# Approximate values from a learned model

Be5Si2O8F2 (space group P2_1/c, #14), for T = 300 K
functional: ML-r2SCAN meta-GGA
Λ_median of heat-carrying phonons: 121 nm

CaCd2S3 (space group Cc, #9), for T = 300 K
functional: ML-r2SCAN meta-GGA
Λ_median of heat-carrying phonons: 34.2 nm